Estimates for ideal, clean interfaces

Calculations on a cubic niobium(110)/cubic PrPt$_{2}$(111) stack with estimated r2SCAN+rVV10 yield a work of separation of 3.45 J m-2.